Rough figures, taken from calculations and perturbed at random.

Property: ΔE$_c$ (PbO relative to SnS$_2$); system: PbO on SnS2 (remark: unreliable, as it has next to no gap); approximate r2SCAN+rVV10 with HSE06 band edges value: 3.01 eV.
For reference, the approximate r2SCAN+rVV10 with HSE06 band edges ΔE$_c$ (WSi$_2$N$_4$ relative to HfNCl) for the 2D heterostructure WSi$_2$N$_4$/HfNCl is 1.29 eV.
Approximate r2SCAN+rVV10 with HSE06 band edges puts the ΔE$_c$ (PbI$_2$ relative to ZrNI) for the 2D heterostructure PbI$_2$/ZrNI at -0.25 eV.
As for the 2D heterostructure Mo$_x$W$_{1-x}$Se$_2$ (x = 0.75)/ZrSSe, the ΔE$_c$ (Mo$_{0.75}$W$_{0.25}$Se$_2$ relative to ZrSSe) with approximate r2SCAN+rVV10 with HSE06 band edges comes out at 1.45 eV.
For the ΔE$_c$ (PbO relative to BiITe) for PbO on BiITe, the approximate r2SCAN+rVV10 with HSE06 band edges value is about 2.02 eV.
In the case of the 2D heterostructure Mo$_x$W$_{1-x}$S$_2$ (x = 0.5)/ZrS$_2$, the ΔE$_c$ (Mo$_{0.5}$W$_{0.5}$S$_2$ relative to ZrS$_2$) from approximate r2SCAN+rVV10 with HSE06 band edges is 1.07 eV.
Here the ΔE$_c$ (HfNCl relative to GaS) for HfNCl on GaS is given by approximate r2SCAN+rVV10 with HSE06 band edges as about -0.5 eV.
What does approximate r2SCAN+rVV10 with HSE06 band edges give for the ΔE$_c$ (MoSi$_2$N$_4$ relative to BiTeI) of the 2D heterostructure MoSi$_2$N$_4$/BiTeI? about 1.16 eV.
In this work, the ΔE$_c$ (MoSe$_2$ relative to BiTeBr) for the 2D heterostructure MoSe$_2$/BiTeBr at the approximate r2SCAN+rVV10 with HSE06 band edges level is 1.5 eV.
For the 2D heterostructure HfSeS/ZrS$_2$, approximate r2SCAN+rVV10 with HSE06 band edges gives the ΔE$_c$ (HfSeS relative to ZrS$_2$) as 0.27 eV.
The approximate r2SCAN+rVV10 with HSE06 band edges value of the ΔE$_c$ (SnS relative to MoSSe) for the 2D heterostructure SnS/MoSSe is about 0.61 eV.
The ΔE$_c$ (CaI$_2$ relative to phosphorene) for the 2D heterostructure CaI$_2$/phosphorene, according to approximate r2SCAN+rVV10 with HSE06 band edges, is about 1.47 eV.
